Predictions of a model fitted to DFT for real and hypothetical materials:

Compound & Symmetry & Method & Remark & Result \\
\hline
amorphous Ta50Y28Sc22 oxide & - & ML-r2SCAN & a learned potential made the glass & formation energy -3.23 eV/atom \\
rhombohedral BaTiO$_{3}$(11$\bar{2}$0) grown on orthorhombic InS(100) & - & ML-r2SCAN+rVV10 with HSE06 band edges & - & valence offset (film less substrate) -1.22 eV \\
KTl$_{2}$YCl$_{6}$ & P2$_{1}$/c, #14 & ML-r2SCAN & - & energy of formation -2.04 eV/atom \\
a-Al$_{24}$B$_{16.6}$O$_{56.4}$N$_{3}$ & - & ML-r2SCAN+rVV10 & a learned potential made the glass & Young's modulus 111 GPa \\